# Learned estimates of DFT results for materials that may not exist (not simulated directly)

AgAlTeSe in #24 by ML-r2SCAN+rVV10 → direction-averaged phonon thermal conductivity of the isotopically pure crystal at 300 K from the Boltzmann transport equation with r2SCAN 0.65 W/m-K
Ra₆Bi₇SbO₂₄ in #139 by ML-r2SCAN meta-GGA → E_f -1.81 eV atom⁻¹
Fe5RuIr6 in Immm, (211) surface by ML-r2SCAN meta-GGA → vacuum work function 4.80 eV
a-Si₀.₈B₀.₂O₁.₆₃N₀.₁₈ on a Ge substrate by ML-r2SCAN with hybrid band edges (remark: a learned potential made the glass; this method failed a lab check) → electron tunneling barrier 4.41 eV
YSc3O6 in C2/c, neutral Sc vacancy, Sc-rich by ML-r2SCAN meta-GGA → E_f 13.23 eV
CaGeN in #166 by ML-HSE06 hybrid DFT → predicted Eg 0.00 eV
Sr₂Sn₂As₃ in #149 by ML-r2SCAN meta-GGA → incompressibility 40.4 GPa
Na2SiTeS6 in R3, neutral S vacancy, S-rich by ML-r2SCAN meta-GGA → E_f 0.52 eV
Pnma NiGe(101) on Fm-3m LiF(100) by ML-r2SCAN+rVV10 with HSE06 band edges (remark: this method failed a lab check) → barrier height ΦBn 5.58 eV
Ti2Pd on InP(110) by ML-r2SCAN meta-GGA → specific interfacial energy -0.30 J/m²
La3N2Ga3 in P6/mmm by ML-r2SCAN meta-GGA → incompressibility 84 GPa
(100) Hf₄FeBi₂ surface in #140 by ML-RPBE → RPBE-calculated adsorption energy E_ads for CO -1.92 eV
Mg₆NiAu₅ in #65 by ML-r2SCAN meta-GGA → E_f -0.52 eV atom⁻¹
Si0.21875Ge0.6875Sn0.09375/Si0.71875Ge0.28125 on Ge(110) by ML-HSE06 with spin–orbit coupling (remark: this method failed a lab check) → Ev(Si₀.₂₁₈₇₅Ge₀.₆₈₇₅Sn₀.₀₉₃₇₅) - Ev(Si₀.₇₁₈₇₅Ge₀.₂₈₁₂₅) 0.42 eV
GaP₁₋ₓSbₓ (x = 0.625)/InₓGa₁₋ₓP (x = 0.5) interface, (001) orientation, at the in-plane lattice constant of GaAs₀.₀₆₂₅P₀.₉₃₇₅ by ML-HSE06 with spin–orbit coupling (remark: this method failed a lab check) → Ev(GaP₀.₃₇₅Sb₀.₆₂₅) - Ev(In₀.₅Ga₀.₅P) 1.20 eV
RbAsS₃ in #2 by ML-r2SCAN meta-GGA → elastic shear modulus 5.4 GPa
Na₃GeSe₃ in #148 by ML-HSE06 hybrid DFT → predicted Eg 2.65 eV
GaAs₁₋ₓPₓ (x = 0.125)/AlₓGa₁₋ₓAs (x = 0.75) interface, (001) orientation, at the in-plane lattice constant of Al₀.₇₅Ga₀.₂₅P by ML-HSE06 with spin–orbit coupling (remark: this method failed a lab check) → Ev(GaAs₀.₈₇₅P₀.₁₂₅) - Ev(Al₀.₇₅Ga₀.₂₅As) 0.39 eV
BaCa10InAu7 in Pca21 by ML-r2SCAN meta-GGA → incompressibility 38.5 GPa
Cs₂Rh(H₂P₂O₇)₂·2H₂O in #2 by ML-HSE06 hybrid DFT → ε_inf 2.37
Ibam Ba2ZnAs2(110) on I-42d AgGaS2(101) by ML-r2SCAN+rVV10 with HSE06 band edges → Ev(Ba₂ZnAs₂) - Ev(AgGaS₂) 1.61 eV
BPb₃N₃H₄I in #2 by ML-r2SCAN+rVV10 (remark: without LO-TO splitting) → maximum zone-center phonon frequency (no LO-TO splitting) 3467 cm-1
ZrScSnO5 in Immm by ML-r2SCAN+rVV10 → direction-averaged phonon thermal conductivity of the isotopically pure crystal at 300 K from the Boltzmann transport equation with r2SCAN 6.0 W/m-K
Ta₃Mo₅ in #25 by ML-r2SCAN meta-GGA → unscreened plasma frequency 6.81 eV